Surrogate-model predictions

- zinc monoselenide, C–H defect pair (C_Se–H_i): ML-predicted hybrid DFT (HSE06) (remark: shallow levels aren't counted) transition level above valence band (0/-1) 0.44 eV
- germanium, Al–In defect pair (Al_Ge–In_Ge): ML-predicted hybrid DFT (HSE06) binding energy (positive if they attract) (Fermi level at the conduction band's bottom) -0.64 eV